Estimates, from a fitted model

# ML-estimated work function [eV]; ML-estimated highest optical mode frequency [cm⁻¹]; ML-estimated thermal conductivity [W/(cm K)]; ML-estimated Debye temperature [kelvins]
Mo0.26W0.74S1.34Se0.66: 5.12, 451, 0.34, 270
Pr0.33Fe0.67CoO3: 5.13, 680, 0.051, 520
Ge0.9Ga0.1: 4.61, 287, 0.14, 320
Zr0.75Ta0.25C0.91 (Fm-3m): 3.76, 619, 0.31, 650
BaYAgS3: 4.16, 283, 0.012, 260
Ta2Te4Sn: 4.36, 223, 0.014, 170
GeBaS2 (Pnma): 4.10, 334, 0.013, 220
YO6: 5.57, 1363, 0.019, 300
Dy5Cr9S19: 4.78, 381, 0.019, 350
BaCuSeBr: 4.72, 187, 0.0070, 200
PbH6NOCl3: 4.83, 2672, 0.0061, 210
Si2Pt (Fm-3m): 4.87, 345, 0.30, 320
FeLa: 2.75, 215, 0.056, 190
RbP10: 4.00, 569, 0.034, 260
Cu0.97Mn0.03 (Fm-3m): 4.59, 260, 1.8, 340
CuNiSeF: 5.17, 359, 0.026, 270